Rough figures, taken from calculations and perturbed at random

approximate HSE06 predicts that a complex of a Si atom occupying a C site and a vacant C site in diamond has a binding energy (positive if they attract) (between neutral defects) of 4.82 eV. approximate r2SCAN predicts that the O interstitial in the 0 charge state in ZnTe (zinc-blende) has a migration energy (in all three dimensions) of 0.6 eV. approximate HSE06 gives an interstitial H atom immediately neighbouring a vacant S site in cubic ZnS a binding energy (positive if they attract) (v_S(0) + H_i(+1) → v_S–H_i(+1)) of 2.06 eV. approximate HSE06 gives Ca on Ga's site next to a vacancy of N in wurtzite GaN a binding energy of the complex formed via Ca_Ga(0) + v_N(+1) → Ca_Ga–v_N(+1) of 1.42 eV. approximate HSE06 gives a vacancy of Ge next to interstitial F in germanium a binding energy (positive if they attract) (v_Ge(-1) + F_i(+1) → v_Ge–F_i(0)) of 1.82 eV. approximate r2SCAN predicts that Zn interstitial, q = +2 in zircon, ZrSiO4 has a migration barrier (along [0 0 1]) of 0.02 eV. approximate HSE06 gives a single N atom replacing O with N at a site normally held by O as its nearest neighbour in HfSiO4 (I41/amd) a transition level above valence band (+2/+1) of 2.09 eV. approximate r2SCAN gives H_i(+1) in tetragonal ZrO2 an activation energy for migration (in all three dimensions) of 0.05 eV. approximate HSE06 gives the 1NN complex of a vacancy left by a missing S atom with one F atom in place of a host S atom in bulk 2H-MoS2 (remark: at or just beyond a band edge in HSE06) a -1/-2 thermodynamic level below the CBM of -0.22 eV. approximate HSE06 predicts that the nearest-neighbour pair of a vacancy left by a missing Si atom and interstitial H in β-Si3N4 (remark: the host may rearrange around v_Si–H_i(0); v_Si can rearrange into a lower defect) has an energy released by the reaction v_Si(-1) + H_i(+1) → v_Si–H_i(0) of 3.09 eV. approximate HSE06 gives the -1 state of F on interstitial sites in LiTaO3 (R3c) (rhombohedral) a kinetic barrier to long-range diffusion (in all three dimensions) of 0.2 eV. approximate HSE06 gives the W_In substitutional defect with substitutional Al on the In site as its nearest neighbour in bixbyite In2O3 a binding energy of the neutral pair of 0.05 eV. approximate HSE06 predicts that the Be_Al-V_Al complex in zinc-blende AlAs (remark: Be_Al–v_Al can rearrange into a lower defect; v_Al can rearrange into a lower defect) has a binding energy (positive if they attract) (Fermi level at mid-gap) of 0.64 eV. approximate r2SCAN predicts that Si(Ti) diffusing via V(Ti) in TiC (rock-salt) (remark: The C atoms round a vacancy of Ti can bond to each other in many ways, of which a search meets only some) has a migration barrier (in all three dimensions) of 5.96 eV. approximate HSE06 gives N substituting for Si and Zn occupying one Si site side by side in silicon a 0/-1 thermodynamic level below the CBM of 0.92 eV. approximate hybrid DFT (HSE06) gives a C monovacancy neighboring Si-site vanadium in 4H-silicon carbide a binding energy of the complex ($\mathrm{vanadium_{Si}}^{×}$ + $\mathrm{V_{C}}^{•}$ ⇌ ($\mathrm{vanadium_{Si}}$–$\mathrm{V_{C}}$)$^{•}$, isolated defects minus complex) of 1.77 eV. approximate HSE06 gives substitutional Ga on the As site as a nearest neighbour of Te occupying one As site in zinc-blende GaAs (F-43m) a binding energy (positive if they attract) (Ga_As(-1) + Te_As(+1) → Ga_As–Te_As(0)) of 0.23 eV. approximate HSE06 gives substitutional La on the Hf site directly beside W at a site normally held by Hf in HfZrO4 (Pc) (an ordered alloy) (remark: some electrons of La_Hf–W_Hf(-4) may be the host's own; some electrons of La_Hf–W_Hf(-5) may be the host's own; La_Hf–W_Hf(-5) may not be converged) a -4/-5 transition level relative to the CBM (downward) of -0.02 eV. approximate HSE06 predicts that Ti substituting for Mg in MgO (Fm-3m) has a E_C − ε(+1/0) of 1.22 eV. approximate HSE06 gives Al substituting for Hf next to an In_Hf substitution in monoclinic HfO2 (remark: the host may rearrange around Al_Hf–In_Hf(0)) a binding energy, neutral complex from neutral partners of 1.5 eV. approximate r2SCAN predicts that O substituting C and migrating via a C vacancy in TaC (rock-salt) has a migration barrier (in all three dimensions) of 3.15 eV. approximate HSE06 gives Cl on the O sublattice and substitutional In on the Ga site side by side in β-Ga2O3 (C2/m) a binding energy (positive if they attract) (Fermi level at mid-gap) of -0.22 eV. approximate HSE06 gives the C_Al-Ti_Al complex in α-Al2O3 (remark: C_Al–Ti_Al(-3) has rearranged away from the named sites; C_Al–Ti_Al(-4) has rearranged away from the named sites; the host may rearrange around C_Al–Ti_Al(-4)) a ε(-3/-4) above the valence band maximum of 6.76 eV. approximate HSE06 predicts that a complex of a N atom occupying a P site and N in place of one P atom in zinc-blende GaP has a binding energy at E_F = the valence band's top of -0.02 eV.